Surrogate-model predictions

| Compound | Method | Work of separation [J/m²] |
|---|---|---|
| TiB2 (0001)/YPt2 (111) junction | estimated r2SCAN+rVV10 | 5.3 |
| Cmcm ZrSi2(010) on P6/mmm TaB2(0001) | estimated r2SCAN+rVV10 | 5.2 |